Estimates, from a fitted model

Columns: ML-estimated phonon thermal conductivity [W/(m K)]; ML-estimated energy of formation [eV per atom]; ML-estimated melting point [K]; ML-estimated modulus of compression [GPa]; ML-estimated highest zone-centre phonon frequency [cm⁻¹]
In0.0006Li0.0094Al2TeSe2 = 2.43, -0.96, 1387, 28.9, 430
AgSb = 0.80, 0.02, 691, 58, 140
P2S3 = 3.34, -0.25, 576, 13.7, 560
GeGa2Te4 = 1.12, -0.38, 890, 26.7, 250
cubic LuAsPt (F-43m) = 3.67, -1.23, 1976, 143, 190
PtGe0.17In2Te0.83 = 0.83, -0.47, 1030, 79, 180
EuHg2Sb2 = 0.91, -0.49, 897, 38.9, 140
Rh0.9Cr0.1As2 = 10.3, -0.44, 1404, 154, 320
Mn0.9Fe2.1P = 7.9, -0.42, 1507, 167, 410
Ag3Sb7Ge = 0.82, 0.01, 711, 54, 190
Cr0.32Mn0.68P = 11.8, -0.55, 1409, 119, 430
SiSbS3 = 2.00, -0.55, 861, 23.6, 590
AgBS2 = 1.22, -0.36, 1023, 79, 720
ZrNa2Te3 = 0.78, -1.10, 1182, 24.2, 210
SrCa6Cd3Ni2P8 = 2.12, -0.98, 1509, 58, 340
BaGeTe3 = 0.56, -0.89, 1054, 23.9, 250
PbS0.97Se0.03 = 1.66, -0.50, 1347, 53, 74
CsSiTaS5 = 0.86, -1.16, 1242, 23.8, 640
Nb0.72Ta0.08CoSb = 3.39, -0.36, 1603, 142, 290
TiFe0.21Ni1.79Al = 6.4, -0.50, 1587, 161, 340
ZrZnSb = 4.44, -0.63, 1616, 90, 240
LiMgAs0.99P0.01 = 5.3, -0.85, 1557, 46.9, 330
Cd2Mg10EuSr2Sb10 = 1.79, -0.69, 1315, 38.4, 250
Y3Sb = 3.05, -0.72, 2002, 56, 180